Machine-learning estimates for materials that may not exist (not simulated directly)

We ran ML-r2SCAN on hexagonal La$_{10}$Ga$_9$Cu$_3$Si$_7$Ni$_2$ in P$\bar{6}$2m, No. 189 and found that its wavelength (dip in reflectance) is 570 nm.
When Li$_{Ge}$ in olivine magnesium orthogermanate (at the allowed chemical potentials that minimize its formation energy) is calculated with ML-r2SCAN with HSE06 band edges (remark: further charges may be stable), the formation energy with Fermi level at valence band top (charge -1) is 7.13 eV.
When orthorhombic BiAu$_{10}$Ca in Pmmm, No. 47 is calculated with ML-r2SCAN, the resistivity times mean free path along best axis is 14.3 ×10⁻¹⁶ Ω m².
We ran ML-r2SCAN on tetragonal Ga$_3$AgSr in I4mm, No. 107 and found that its cohesive energy with spin-orbit coupling is 3.02 eV/atom.
When rhombohedral In$_7$S$_{10}$ in R32, No. 155 is calculated with ML-r2SCAN, the largest clamped film e31f is 0.266 C/m².
We ran ML-r2SCAN+rVV10 on triclinic Mg$_2$TeAs$_2$Se in P$\bar{1}$, No. 2 and found that its longitudinal sound speed is 3.93 km/s.
We ran ML-r2SCAN on Ba2MgBi2 in Ibam and found that its hole polaron binding is 14.0 meV.
We ran ML-r2SCAN on cubic Rh$_4$MoTi in F$\bar{4}$3m, No. 216 and found that its reflectance (650 nm) is 69.2 %.
We ran ML-r2SCAN+rVV10 on orthorhombic Au$_8$HgSn$_7$S$_{40}$ in Cmm2, No. 35 and found that its elastic constant (C13) is 17 GPa.
We ran ML-r2SCAN+rVV10 with HSE06 band edges on the rhombohedral bismuth telluride (0001)/cubic iron monosilicide (110) heterojunction and found that its conduction offset (film less substrate) is -1.30 eV.
We ran ML-r2SCAN+rVV10 with HSE06 band edges on Nb$_{W}$ in orthorhombic MoWS$_4$ in Amm2, No. 38 (at the allowed chemical potentials that minimize its formation energy) (remark: further charges may be stable) and found that its formation energy with Fermi level at valence band top (charge 0) is 0.20 eV.
We ran ML-r2SCAN shifted to the HSE06 gap+SOC on trigonal Al$_2$CaGeI$_8$ in P312, No. 149 and found that its refractive index at 589 nm is 2.27.
When a bismuth(0001)/V-terminated vanadium diboride (0001) (aluminium diboride structure) stack is calculated with ML-r2SCAN+rVV10, the spacing is 2.30 Å.
We ran ML-r2SCAN+rVV10 on orthorhombic BaPdS$_2$(110) deposited on orthorhombic calcium orthostannate (010) and found that its interface dipole is -0.62 eV.
When tetragonal ZrRbCs$_2$OF$_5$ in I4mm, No. 107 is calculated with ML-r2SCAN, the predicted least direct gap with spin-orbit coupling is 5.40 eV.
We ran ML-HSE06+D3 on triclinic TcMoVTe$_6$ in P1, No. 1 and found that its net magnetic moment is 0.001 μB/atom.
We ran ML-r2SCAN on trigonal VRh$_2$Se$_6$ in P321, No. 150 and found that its spin polarisation of current is 1 %.
We ran ML-r2SCAN on tetragonal FeMoSrP$_2$ in I$\bar{4}$m2, No. 119 and found that its interband ε2 (1.5 eV) is 14.9.
When orthorhombic Cs$_3$NaS$_2$ in Pnna, No. 52 is calculated with ML-HSE06, the predicted least direct gap is 3.16 eV.
We ran ML-r2SCAN+U on triclinic CoCu$_2$Sr$_2$O$_7$ in P1, No. 1 and found that its mean phonon frequency is 307 cm-1.
We ran ML-r2SCAN on orthorhombic AgEu$_4$Rb$_3$Te$_2$S$_6$ in Fddd, No. 70 and found that its spin polarisation of current is 95 %.
We ran ML-r2SCAN on cubic GaAgMg$_3$ in Pm$\bar{3}$m, No. 221 and found that its permittivity at 633 nm (ε2) is 19.8.
We ran ML-r2SCAN+rVV10 on a lead(001)/yttrium tantalate (010) (M′-fergusonite structure) stack (remark: this method failed a lab check) and found that its contact angle is 106 degrees.
We ran ML-r2SCAN+U on rhombohedral NiScO$_3$ in R$\bar{3}$c, No. 167 and found that its reflectance (dip in reflectance) is 13.6 %.